{"compound": "C4 Ge4 Mg1 O1(11-20) surface", "space_group": "R3m", "method": "ML-r2SCAN+rVV10", "ionization potential [eV]": 5.1}
{"compound": "In2 La2 Se4 Sr1 Te5(1 1 1) surface", "space_group": "F-43m", "method": "ML-r2SCAN+rVV10", "ionization potential [eV]": 5.2}
{"compound": "LuBO3 (lutetium borate)", "space_group": "C2/c", "system": "(1 0 0) surface", "method": "ML-DFT (r2SCAN)", "ionization potential [eV]": 6.1}
{"compound": "CaB2TiN4", "space_group": "R-3m", "system": "(01-12) surface", "method": "ML-DFT (r2SCAN)", "ionization potential [eV]": 4.2}
{"compound": "LuTiO3", "space_group": "Pnma", "system": "(021) surface", "method": "ML-DFT (r2SCAN)", "ionization potential [eV]": 3.0}
{"compound": "Ca1 Fe8 In4 O24 V2(0 0 1) surface", "space_group": "C2", "method": "ML-r2SCAN+U+rVV10", "ionization potential [eV]": 6.1}
{"compound": "Ca2 O4 Pt1(0 0 1) surface", "space_group": "Pbca", "method": "ML-DFT (r2SCAN)", "ionization potential [eV]": 3.3}
{"compound": "Ca1 P1 Sb1 Si1(0 1 0) surface", "space_group": "Cc", "method": "ML-DFT (r2SCAN)", "ionization potential [eV]": 4.4}